Machine-learning estimates, not calculations

- Pbcn MgNb2O6 (100)/Cmce BaSiN2 (010): estimated r2SCAN+rVV10 interfacial work of separation 1.31 J m-2
- R-3m HgIn (10-14)/Pm-3m VTc (100): estimated r2SCAN+rVV10 interfacial work of separation 3.07 J m-2
- P63/mmc MnAs (10-10)/P21/m NbSe3 (10-1): estimated r2SCAN+rVV10 interfacial work of separation 0.45 J m-2
- TiSi2 (111) (C49 type) with a Cu (001) overlayer: estimated r2SCAN+rVV10 (remark: this method has passed no lab check, and failed one on pairs that react) interfacial work of separation 2.88 J m-2